Ca(C3)F (P21/m, monoclinic) was studied in ML-DFT-r2SCAN, where its universal anisotropy index A^U equals 6.4.
Within ML-DFT-r2SCAN, Nb2CuSi2 (C2/m, monoclinic) is found to have a reflectance at 550 nm of 50.4 %.
Within ML-DFT-r2SCAN, BaAgAuF6 (C2, monoclinic) is found to have a predicted hydrostatic deformation potential of the gap (dE_g/dlnV) of 2.15 eV.
ordered HfAl0.5Ga1.5Ni4Ge2 (P4mm, tetragonal) was studied in ML-DFT-r2SCAN, where its reflectance at 550 nm equals 47.6 %.